Output of a DFT surrogate for real and hypothetical materials.

When a film of Ir3Ta on a-Al2O3, with 2 O/nm² at the interface is calculated with ML-r²SCAN (remark: a learned potential made the glass; this method failed a lab check), the effective metal work function is 4.9 eV.
When Pd5Al3 (Pbam, no. 55) is calculated with ML-r²SCAN, the estimated electronic band gap is 0.0 eV.
When Ba4Bi5As2 (P2/m, no. 10) is calculated with ML-r2SCAN+rVV10, the plasma energy is 3.4 eV.
We ran ML-r²SCAN on CuMn2Te4 (Fd-3m, no. 227) and found that its room-temperature resistivity is 60 μΩ cm.
We ran ML-r2SCAN with HSE06 band edges on a substitutional bromine impurity at the selenium site in Zn3BeSe4 (I-42m, no. 121) (remark: further charges may be stable) and found that its (0/+1) charge transition level above the VBM is 2.9 eV.
We ran ML-r2SCAN+rVV10 on the (0001) surface of ordered W0.875Mo0.125 (R-3m, no. 166) and found that its WF is 4.2 eV.
When the (102) surface of Li3SbS4 (I-42m) (from the bulk band edges) is calculated with ML-HSE06, the ionization potential (IP) is 6.9 eV.
We ran ML-r²SCAN on Sc6Pd2Au (Immm, no. 71) and found that its plasma energy is 1.5 eV.